Surrogate-model predictions

Calculations on tetragonal Bi<sub>2</sub>O<sub>2</sub>Te(112) with a rhombohedral TlErS<sub>2</sub>(0001) overlayer with surrogate r2SCAN+rVV10 yield a work per unit area to separate the interface into two free surfaces of 0.32 J/m^2.